Estimated by a model fitted to DFT

| Compound | Method | Remark | Ideal work of separation [J/m2] |
|---|---|---|---|
| nickel (001)/C49-structured hafnium disilicide (111) | ML-predicted r2SCAN+rVV10 | this method has passed no lab check, and failed one on pairs that react | 4.7 |
| Pt(111) on N-ended MoN(11−20) (δ-MoN structure) | ML-predicted r2SCAN+rVV10 | this method has passed no lab check, and failed one on pairs that react | 1.9 |
| orthorhombic calcium zirconate (010) with a trigonal CaMg2Bi2 (0001) overlayer | ML-predicted r2SCAN+rVV10 | - | 1.3 |
| F-43m ZnTe(111)A on P-3m1 BaMg2P2(0001) | ML-predicted r2SCAN+rVV10 | - | 0.9 |
| fcc palladium (111) with an anti-ThCr2Si2-type Gd2BiO2 (001) overlayer | ML-predicted r2SCAN+rVV10 | - | 3.8 |
| Cmcm YGe3(010) on I-43d Y2C3(110) | ML-predicted r2SCAN+rVV10 | - | 2.3 |
| iron (110)/rock salt-structured vanadium carbide (001) | ML-predicted r2SCAN+rVV10 | this method has passed no lab check, and failed one on pairs that react | 3.7 |
| B2 TiRe (100) with a β-Mn-type Mo3Al2C (100) overlayer | ML-predicted r2SCAN+rVV10 | - | 6.8 |
| chalcopyrite CuBS2 (101) with a hexagonal aluminum diboride (10-11) overlayer | ML-predicted r2SCAN+rVV10 | this method failed a lab check: work of separation | 1.5 |
| hexagonal Nb5N6 (10-12) with a hexagonal vanadium aluminum carbide (0001) overlayer | ML-predicted r2SCAN+rVV10 | - | 3.7 |
| rhombohedral diyttrium carbide (0001) with a C15 YPt2 (111) overlayer | ML-predicted r2SCAN+rVV10 | - | 3.5 |
| ferroelectric orthorhombic hafnium oxide (100) with a cubic hafnium nitride (100) overlayer | ML-predicted r2SCAN+rVV10 | this method failed a lab check: work of separation | 2.2 |
| tetragonal InGaSb2 (001) [zincblende (100)] with a hexagonal boron nitride (0001) overlayer | ML-predicted r2SCAN+rVV10 | - | 0.3 |
| CaFe2O4-type strontium yttrium oxide (001) with a cubic V3Sn (100) overlayer | ML-predicted r2SCAN+rVV10 | this method failed a lab check: work of separation | 1.8 |
| hexagonal SrPd5 (11-21) with a tetragonal pentatungsten trisilicide (100) overlayer | ML-predicted r2SCAN+rVV10 | - | 3.4 |
| rhombohedral bismuth (0001) with a cubic LaNi2 (111) overlayer | ML-predicted r2SCAN+rVV10 | - | 1.5 |